Machine-learning estimates, not calculations

Compound & System & Theory & Remark & Result \\
\hline
c-Si & S on the Si site next to a Cr atom at an interstitial site & ML-predicted HSE06 & shallow levels aren't counted & depth of the +1/0 level below the CBM 0.17 eV \\
litharge-type SnO & nearest-neighbor pair of an O vacancy and Re replacing a Sn atom & estimated HSE06 & - & binding energy (Fermi level at the conduction band's bottom) 0.3 eV \\